Ba2MgSi3Pd3Au [Pmm2] | ML-r2SCAN meta-GGA | Drude plasma frequency: 4.03 eV